Formula, Symmetry, System, Method, Remark, Result
ZnH₄C₄O₄, C2, -, ML-HSE06 hybrid DFT, -, ε_s 3.81
Y6GaSe4Ag, C2/m, "neutral Ga vacancy, Ga-rich", ML-r2SCAN+rVV10, -, ΔE_f 2.39 eV
55Nb₂O₅-45Y₂O₃ glass (mol%), -, -, ML-r2SCAN+rVV10, a learned potential made the glass, elastic modulus (E) 95 GPa
Lu (0001) (P6₃/mmc) contact to KTbS₂ (0001) (R-3m), -, -, ML-r2SCAN+rVV10 with HSE06 band edges, this method failed a lab check; 4f levels left out, n-type Schottky barrier 2.90 eV
glassy Zr₅₀La₂₁Ir₁₅Cu₁₄, -, -, ML-r2SCAN meta-GGA, a learned potential made the glass, energy of formation -0.24 eV/atom
FeV₆Pt₃(10-2) slab, P2₁/m, -, ML-r2SCAN meta-GGA, -, ΔE_N* (r2SCAN) -2.46 eV
ZrFe₄Ge₆(110) slab, I-42m, -, ML-RPBE, -, RPBE adsorption energy of C 2.21 eV
MgTe₂ (100) (Pa-3) covered by WB (001) (I4₁/amd), -, -, ML-r2SCAN+rVV10, this method failed a lab check, work per unit area to separate the interface into two free surfaces 1.09 J m⁻²
willemite (Zn₂SiO₄), -, "(11-20) slab, from the bulk band edges", ML-r2SCAN meta-GGA, -, IP 8.16 eV
Ni₆GeO₈, Fm-3m, -, ML-r2SCAN meta-GGA, -, "isotopically pure average lattice thermal conductivity at 300 K (r2SCAN, BTE) 16.9 W/(m·K)"
ErSb (100) (Fm-3m) contact to WSe₂ (0001) (P6₃/mmc), -, -, ML-r2SCAN+rVV10 with HSE06 band edges, this method failed a lab check; 4f levels left out, n-type Schottky barrier 0.43 eV
YBiO2F2, P-4m2, "Bi and Y on each other's sites, charge: 0", ML-r2SCAN meta-GGA, -, formation energy of a close antisite pair -0.06 eV
ScZn₁₁Ga(11-1) slab, C2/m, -, ML-r2SCAN meta-GGA, -, workfunction 4.25 eV
V₁₀Ge₂Mo₃Se₆S₂₂, R3, -, ML-r2SCAN+rVV10, -, Drude plasma energy ħΩ_p 0.37 eV
Cu₂SnMgTeSe₃, Cm, "neutral Cu-site vacancy, Cu-rich", ML-r2SCAN+rVV10, -, ΔE_f 0.30 eV
Zr (0001) deposited on MgTiO₃ (0001), -, -, ML-r2SCAN+rVV10, this method failed a lab check, reversible work per unit area to separate the interface into two free surfaces 2.41 J m⁻²
Ta₃Ga₂Ir₄(210) slab, P-1, -, an ML model of the study of adsorption in HSE06 (starting from r2SCAN's structures), -, adsorption energy E_ads of H at the HSE06 level -0.87 eV
Y₂CeS₅, I4/m, -, ML-r2SCAN meta-GGA, -, ΔH_f -2.24 eV/atom
1L-GaS/ZrC (100), -, -, ML-r2SCAN+rVV10 with HSE06 band edges, this method failed a lab check, n-type Schottky barrier 0.35 eV
AgMg (110) deposited on diamond-structured C (111), -, -, ML-r2SCAN+rVV10, this method failed a lab check, reversible work per unit area to separate the interface into two free surfaces 1.01 J m⁻²
Li6Zn3N4, P3m1, "neutral Zn vacancy, Zn-rich", ML-r2SCAN meta-GGA, -, ΔE_f 1.89 eV
Ag₃MgHP₂O₈, P-1, -, ML-r2SCAN+rVV10, -, predicted bandgap energy 1.85 eV
CaTiRuRh, F-43m, -, ML-r2SCAN meta-GGA, -, bulk modulus B 137 GPa
In₀.₅Al₀.₅As₀.₃₁₂₅P₀.₆₈₇₅–In₀.₇₅Al₀.₂₅P heterointerface (substrate: Ge(110)), -, -, ML-HSE06 + spin-orbit coupling, this method failed a lab check, conduction band lineup (second layer measured from the first layer) 0.02 eV
Na₂Pb₂S₃, P-3m1, at 300 K, ML-r2SCAN+rVV10, -, κ_lat without phonon-isotope scattering 1.15 W/(m·K)
PbTe (110) (Fm-3m) covered by CaSnO₃ (001) (Pnma), -, -, ML-r2SCAN+rVV10 with HSE06 band edges, -, valence band lineup (film measured from the substrate) -3.03 eV
KThAgTe₃, Cmcm, -, ML-HSE06 hybrid DFT, -, predicted bandgap energy 1.86 eV
Sr2F3Al, P-6m2, -, ML-r2SCAN meta-GGA, -, bulk modulus B 49.3 GPa
eulytite-type Bi₄Ge₃O₁₂, -, Ge-site vacancy, ML-r2SCAN with HSE06 band edges, further charges may be stable, (0/-) acceptor level above the valence band 1.61 eV
P₁₉Sb₈Se₄₀S₃₃ glass, -, -, ML-r2SCAN+rVV10, a learned potential made the glass, elastic modulus (E) 14.3 GPa
SrHfS₃, C222₁, -, ML-r2SCAN+rVV10, -, ΔH_f -2.10 eV/atom
glassy Sb₁₄Ga₈₆, -, -, ML-r2SCAN+D3, a learned potential made the glass, ΔE_f -0.41 eV/atom